ML estimates for known or invented materials:

1L-BiOCl contacted by TiSe₂ was studied in ML-r2SCAN+rVV10 with HSE06 band edges (remark: this method failed a lab check), where its n-SBH equals 0.79 eV.

1L-PtSe₂ contacted by AuAl₂ (111) was studied in ML-r2SCAN+rVV10 with HSE06 band edges (remark: this method failed a lab check), where its n-SBH equals 0.88 eV.

1L-GaTe contacted by Pt₃Sn (111) was studied in ML-r2SCAN+rVV10 with HSE06 band edges (remark: this method failed a lab check), where its n-SBH equals 0.75 eV.

1L-GaTe contacted by Ca₂N was studied in ML-r2SCAN+rVV10 with HSE06 band edges (remark: this method failed a lab check), where its n-SBH equals 0.48 eV.

Within ML-r2SCAN+rVV10 with HSE06 band edges, 1L-ZrS₂ contacted by Re (101̄0) (remark: this method failed a lab check) is found to have an n-SBH of 0.69 eV.

Within ML-r2SCAN+rVV10 with HSE06 band edges, 1L-ZrS₃ contacted by Pd (111) (remark: this method failed a lab check) is found to have an n-SBH of 0.43 eV.

Within ML-r2SCAN+rVV10 with HSE06 band edges, 1L-MoSi₂N₄ contacted by Sn (100) (remark: this method failed a lab check) is found to have an n-SBH of 0.44 eV.

1L-α-In₂Se₃ (octahedral In down) contacted by Bi (011̄2) was studied in ML-r2SCAN+rVV10 with HSE06 band edges (remark: this method failed a lab check), where its n-SBH equals -0.43 eV.

Within ML-r2SCAN+rVV10 with HSE06 band edges, 1L-GaTe contacted by Zr (0001) (remark: this method failed a lab check) is found to have an n-SBH of 0.78 eV.

1L-SnO contacted by TaN (100) was studied in ML-r2SCAN+rVV10 with HSE06 band edges (remark: this method failed a lab check), where its n-SBH equals 1.52 eV.

Within ML-r2SCAN+rVV10 with HSE06 band edges, 1L-PdS₂ contacted by PdBi₂ (remark: this method failed a lab check) is found to have an n-SBH of 0.40 eV.

monolayer Bi2Te3 on RuAl(110) was studied in ML-r2SCAN+rVV10 with HSE06 band edges (remark: this method failed a lab check), where its n-SBH equals -0.53 eV.

Within ML-r2SCAN+rVV10 with HSE06 band edges, monolayer MoSi2N4 on Ru(10-11) (remark: this method failed a lab check) is found to have an n-SBH of 0.09 eV.

1L-Bi₂Se₃ contacted by CoSi₂ (110) was studied in ML-r2SCAN+rVV10 with HSE06 band edges (remark: this method failed a lab check), where its n-SBH equals -0.61 eV.

1L-SnSe₂ contacted by HfN (100) was studied in ML-r2SCAN+rVV10 with HSE06 band edges (remark: this method failed a lab check), where its n-SBH equals 0.00 eV.

1L-WSi₂N₄ contacted by TaN (100) was studied in ML-r2SCAN+rVV10 with HSE06 band edges (remark: this method failed a lab check), where its n-SBH equals 0.09 eV.